Estimates for ideal, clean interfaces

{"compound": "P63mc BeO(10-10) on P-3m1 BaMg2As2(0001)", "method": "ML-r2SCAN+rVV10", "interface separation energy [J/m2]": 0.83}
{"compound": "tetragonal HfSiS (001)/cubic Gd₂Ti₂O₇ (100) junction", "method": "ML-r2SCAN+rVV10", "remark": "this method failed a lab check: work of separation", "interface separation energy [J/m2]": 1.26}
{"compound": "Pm-3m HoHg(100) on Fm-3m Pt(110)", "method": "ML-r2SCAN+rVV10", "interface separation energy [J/m2]": 5.45}
{"compound": "hexagonal Pd₂Si (101̄0)/hexagonal SrAgP (101̄0) junction", "method": "ML-r2SCAN+rVV10", "remark": "this method failed a lab check: work of separation", "interface separation energy [J/m2]": 1.81}
{"compound": "YB₂ (101̄1) (aluminium diboride structure) covered by Al (111)", "method": "ML-r2SCAN+rVV10", "remark": "this method has passed no lab check, and failed one on pairs that react", "work of interfacial separation per unit area [J/m2]": 2.36}
{"compound": "rhombohedral RbSmS₂ (101̄4)/cubic KI (110) junction", "method": "ML-r2SCAN+rVV10", "interface separation energy [J/m2]": 0.33}
{"compound": "tetragonal TaRu (101)/orthorhombic PtSi (011) junction", "method": "ML-r2SCAN+rVV10", "interface separation energy [J/m2]": 3.45}
{"compound": "hexagonal WS₂ (0001)/tetragonal CaHBr (001) junction", "method": "ML-r2SCAN+rVV10", "interface separation energy [J/m2]": 0.22}
{"compound": "P2/c GdTaO4(11-1) on Pnnm RuSb2(101)", "method": "ML-r2SCAN+rVV10", "interface separation energy [J/m2]": 0.59}
{"compound": "Rh(111) on YVO4(100) (zircon structure)", "method": "ML-r2SCAN+rVV10", "remark": "this method failed a lab check: a work of adhesion's change between two substrates", "work of interfacial separation per unit area [J/m2]": 1.11}
{"compound": "hexagonal SrCuAs (101̄0)/cubic LiAlSi (110) junction", "method": "ML-r2SCAN+rVV10", "interface separation energy [J/m2]": 1.21}
{"compound": "cubic Nb₃Au (111)/cubic K (100) junction", "method": "ML-r2SCAN+rVV10", "interface separation energy [J/m2]": 1.07}